Surrogate-model predictions

{"formula": "ZrB2(10-11) (P6/mmm)/CaAg(111) (Cmcm) interface", "xc": "estimated r²SCAN+rVV10", "work of separation per unit area [J/m²]": 1.9}
{"formula": "I4/m Ga2Te5(121) on P3121 BaZnO2(01-12)", "xc": "estimated r²SCAN+rVV10", "work of separation per unit area [J/m²]": 1.01}
{"formula": "Nb3Te(111) (Pm-3n)/Ta4AlC3(0001) (P6_3/mmc) interface", "xc": "estimated r²SCAN+rVV10", "work of separation per unit area [J/m²]": 3.81}
{"formula": "V(110) (Im-3m)/RuSb2(110) (Pnnm) interface", "xc": "estimated r²SCAN+rVV10", "remark": "this method failed a lab check: work of separation", "work of separation per unit area [J/m²]": 2.8}